A fitted model's guesses for known or invented materials (not calculations)

formula	symmetry	system	functional	remark	result
Mn2RhPb	I-4m2	-	ML-r²SCAN	-	shear modulus 42.3 GPa
Pnma Pd3B(001)/R-3m KLaS2(0001), lattice match 2	-	-	ML-r2SCAN+rVV10 with HSE06 band edges	this method failed a lab check	Schottky barrier to the conduction band 2.81 eV
amorphous SiO2–HfO2 dielectric stack incorporating a layer of Ba–Ga–O with cation fractions of 50% Ba and 50% Ga	-	-	ML-r²SCAN	a learned potential made the glass; this method failed a lab check; the HfO2 is largely crystalline	Vth change -0.747 V
amorphous Al0.85La0.15O0.6N0.6	-	-	ML-r2SCAN+rVV10	a learned potential made the glass	mass per unit volume 3.81 g/cc
Bi4AsP7Au4S24	R3	Au antisite on the S site (AuS)	ML-r2SCAN with HSE06 band edges	further charges may be stable	charge-state transition level (0/+) referenced to the VBM 1.15 eV
Zr5Ti3Si2O20	C2	-	ML-PBEsol+U	-	static dielectric constant ε0 29.7
Pt3Sn(111) deposited on LiAlO2(100)	-	-	ML-r2SCAN+rVV10 with HSE06 band edges	-	Schottky barrier to the conduction band 3.02 eV
Zr3P2 (2L)	-	-	ML-r2SCAN+rVV10	this method failed a lab check	work of separation 0.406 J/m2